Throughout this document, values are a machine-learned model's estimates of what the named functional would produce, not calculations or measurements. Some random noise has been added.

Next is the Ge_Si substitutional defect at an interface site in the amorphous Zr0.6Tm0.4O1.54N0.17/Si(001) stack (remark: an idealized interface; a learned potential made the glass), where ML-r2SCAN puts the bulk-to-interface segregation energy at 0.13 eV.
The ML-HSE06 overall binding energy for the vacancy-dopant cluster MgS2V in Si (Fd-3m) (remark: all defects neutral) is about 7.7 eV.
The short answer is that the ML-HSE06 binding energy (drop in energy from two distant neutral defects to one neutral pair) for the product of a single Cr interstitial falling into a single Hf vacancy in monoclinic HfO2 is 10.4 eV.
For the VGe2 (CrSi2 type)/Si(001) interface with P at a site normally held by Si (remark: an idealized interface), the ML-r2SCAN solute segregation energy (energy with the dopant at its preferred interface site less that with it in the semiconductor) is -0.6 eV.
Method: ML-r2SCAN; property: interfacial segregation energy (energy at the preferred interface site, taking the semiconductor interior as zero); structure: the Be_Si substitutional defect at the junction of AuCu3 and Si(001) (remark: an idealized interface); value: about -1.86 eV.
With exchange and correlation described by ML-r2SCAN, the work of separation (relaxed separated slabs minus the joined interface, per unit area, with the impurity on its preferred side) for the Ag(001)/rock salt-type TiN(001) interface with 11.2 H atoms per square nanometre (remark: not checked against measurements) is about 0.6 J/m².
Estimated neutral-pair binding energy (positive when the pair is more stable than its separate neutral parts) for a defect pair in SiGe (F-43m) with the Re-on-Si substitution next to Al at an interstitial site (ML-HSE06): 2.11 eV.
ML-r2SCAN puts the segregation energy (final minus initial energy as the dopant leaves the semiconductor interior for the best interface site) for the Bi_Si substitutional defect at the plane of contact between amorphous ErLaO3 and Si(001) (remark: an idealized interface; a learned potential made the glass) at about -0.5 eV.
In the case of a defect pair in SiGe (F-43m) with one F atom in place of a host Si atom next to substitutional Ga on the Si site, the binding energy (energy released when two neutral defects form a neutral pair) from ML-HSE06 is 1.1 eV.
For the Al(001)/C40-type TaSi2(0001) junction incorporating S at 0.58 monolayer coverage (remark: this method has passed no lab check, and failed one on pairs that react), the ML-r2SCAN+rVV10 relaxed separation work is 1.14 J/m².
This section concerns Be substituting for Si at the plane of contact between amorphous SnO2 and Si(001) (remark: an idealized interface; a learned potential made the glass), whose segregation energy (minimum dopant energy over interface sites minus its energy within the semiconductor) in ML-r2SCAN is -1.4 eV.
Entry for Pt3Si on Ge(111) with one B atom in place of a host Ge atom at the interface (remark: an idealized interface): ML-r2SCAN solute segregation energy (energy with the dopant at its preferred interface site less that with it in the semiconductor) = about -0.38 eV.
The ML-HSE06 data give the neutral complex binding energy for Si substituting for Ge and Hf on a host lattice site on neighbouring sites in germanium as about 0.0 eV.
The ML-HSE06 number for the neutral complex binding energy of the V_Se defect directly beside one Hf atom in place of a host Mo atom in monolayer MoSe2 is 1.4 eV.
This section concerns interstitial Sc in the first coordination shell of P on the Si sublattice in ZrSiO4, whose pair binding strength (energy by which the neutral pair lies below its separate neutral constituents) in ML-HSE06 is about 0.4 eV.
